The (100) surface of Cu2MgGeSe2Te2 (space group C2) (from the bulk band edges) was studied in ML-HSE06, where its VBM depth below vacuum equals 5.13 eV. Within ML-r²SCAN+rVV10, ZrTeSe4 (space group P2/m) (300 K) is found to have an isotopically pure lattice thermal conductivity of 3.4 W/m·K. Y2W2O9 (space group P1) was studied in ML-r2SCAN, where its modulus of elasticity in shear equals 56 GPa. Within ML-r²SCAN with HSE06 band edges, a substitutional fluorine impurity at the oxygen site in barytocalcite Ba0.5Ca0.5CO3 (Δμ at the growth limit of lowest defect ΔHf) (remark: further charges may be stable) is found to have a defect formation energy E^f for a mid-gap Fermi level of 2.36 eV. Within ML-r²SCAN+rVV10, RbK2Bi3S6 (space group P-3m1) is found to have an average LTC at room temperature excluding isotope scattering, from r2SCAN Boltzmann transport calculations of 1.47 W/m·K. Within ML-r2SCAN, the SrGaNbO5 (1 1 0) surface (space group C2/c) is found to have a VBM depth below vacuum of 6.29 eV. C4H5NO2Se2 (space group P212121) was studied in ML-HSE06, where its estimated bandgap energy equals 3.50 eV. Na2Ta3S6 (space group P-62m) was studied in ML-r²SCAN+rVV10, where its estimated bandgap energy equals 0.00 eV. crystalline Ti3GaN4 on top of amorphous ZrO2, with 7 interfacial O atoms per nm² was studied in ML-r2SCAN (remark: a learned potential made the glass; this method failed a lab check), where its EWF equals 5.17 eV. Within ML-r2SCAN, the La2Mn3Ga5 (1 0 1) surface (space group Ibam) is found to have a surface energy of 1.17 J m⁻². Within ML-r2SCAN, LiHoHg2F8 (space group I422) is found to have a hole effective mass of 6.7 m_0. NaGa(AsO4)F (space group C2/c) was studied in ML-r2SCAN, where its hole effective mass equals 3.7 m_0. A substitutional nitrogen impurity at the phosphorus site in MoOs2P12 (space group Pbcn) (Δμ at the growth limit of lowest defect ΔHf) was studied in ML-r²SCAN with HSE06 band edges (remark: further charges may be stable), where its defect formation energy E^f for a mid-gap Fermi level equals 2.50 eV. B46C51H3 glass (2.449 g/cc) was studied in ML-r²SCAN+rVV10 (remark: a learned potential made the glass), where its energy of formation ΔEf equals 0.38 eV atom⁻¹. Within an ML model of a dielectric-dependent hybrid + SOC, K0.5Ag0.5TaO3/SrZr0.75Ti0.25O3 on Sr0.5Pb0.5TiO3(001) (remark: this method failed a lab check) is found to have an Ec(SrZr0.75Ti0.25O3) - Ec(K0.5Ag0.5TaO3) of 0.79 eV. Within ML-r2SCAN, the YTi2N2 (01-15) surface (space group R-3m) is found to have a work function φ of 2.98 eV.